Machine-learning estimates, not calculations

* β-Ga2O3 (C2/m), Pd diffusing interstitially, 1+ charge state: ML-predicted r2SCAN meta-GGA migration barrier 0.3 eV
* InGaZnO4 (P2/m), vacancy-Na pair (V(Ga)–Na(Zn)), alloy in an ordered configuration: ML-HSE06 hybrid DFT (remark: shallow levels aren't counted) transition level above valence band (-1/-3) 2.13 eV
* rutile SnO2 (P4_2/mnm), Cl-Y pair (Cl(i)–Y(Sn)): ML-predicted HSE06 hybrid DFT binding energy (positive if they attract) (Y_Sn(0) + Cl_i(+2) → Y_Sn–Cl_i(+2)) 1.04 eV
* bixbyite In2O3 (Ia-3), Sr-As pair (Sr(In)–As(O)): ML-predicted HSE06 hybrid DFT (remark: shallow levels aren't counted) transition level above valence band (0/-1) 2.53 eV
* anatase TiO2 (I41/amd), Ba on Ti's site next to N on O's site: estimated HSE06 hybrid DFT binding energy (positive if they attract) (Ba_Ti(-2) + N_O(-1) → Ba_Ti–N_O(-3)) -0.58 eV
* GaN, Ga-Co pair (Ga(i)–Co(i)): ML-estimated HSE06 hybrid DFT (remark: shallow levels aren't counted) transition level above valence band (+1/0) 2.98 eV
* CuAu-I ordered InGaAs2 (P-4m2), Te-Cu pair (Te(As)–Cu(Ga)), alloy in an ordered configuration: estimated HSE06 hybrid DFT binding energy (positive if they attract) (Fermi level at the valence band's top) 0.53 eV
* monoclinic ZrO2 (P2_1/c), Mn-Sn pair (Mn(i)–Sn(Zr)): ML-estimated HSE06 hybrid DFT (remark: shallow levels aren't counted) transition level below conduction band (+2/+1) 2.52 eV
* m-HfO2, Cr-W pair (Cr(i)–W(Hf)): ML-estimated HSE06 hybrid DFT binding energy (positive if they attract) (W_Hf(+1) + Cr_i(+1) → W_Hf–Cr_i(+2)) 0.31 eV
* HfZrO4 (Pc), O-Si pair (O(i)–Si(Zr)), alloy in an ordered configuration: ML-HSE06 hybrid DFT binding energy (positive if they attract) (Fermi level at the host's own trapped hole's level) 0.54 eV
* cubic diamond (C), Ni-Te pair (Ni(i)–Te(C)): ML-HSE06 hybrid DFT (remark: shallow levels aren't counted) transition level above valence band (+1/0) 3.27 eV
* corundum (Al2O3), Lu-As pair (Lu(Al)–As(O)): surrogate HSE06 hybrid DFT (remark: shallow levels aren't counted) transition level above valence band (+4/+3) 0.73 eV